Estimated by a model fitted to DFT

rhombohedral Ga2O3 (10-11) on top of trigonal BaMg2As2 (0001) by ML-estimated r²SCAN+rVV10 → work of separation 1.68 J/m²
cubic Fe (110) on top of orthorhombic Ag2BaSnS4 (100) by ML-estimated r²SCAN+rVV10 (remark: this method failed a lab check: work of separation) → work of separation 2.03 J/m²
tetragonal XeF2 (101) on top of tetragonal BaO2 (001) by ML-estimated r²SCAN+rVV10 → work of separation 0.41 J/m²
3C-Ag (111) on top of cubic LaZn (110) by ML-estimated r²SCAN+rVV10 → work of separation 2.01 J/m²
fcc Cu (110) on top of rhombohedral KErTe2 (10-14) by ML-estimated r²SCAN+rVV10 (remark: this method failed a lab check: work of separation) → work of separation 1.19 J/m²
cubic CoGa (110) on top of half-Heusler NbFeSb (110) by ML-estimated r²SCAN+rVV10 (remark: this method failed a lab check: work of separation) → work of separation 3.77 J/m²
face-centered cubic Au (110) on top of tetragonal TiAl3 (001) by ML-estimated r²SCAN+rVV10 → work of separation 3.21 J/m²
I4/mcm CoSn2(101) on Fm-3m LiI(100) by ML-estimated r²SCAN+rVV10 (remark: this method failed a lab check: work of separation) → work of separation 0.25 J/m²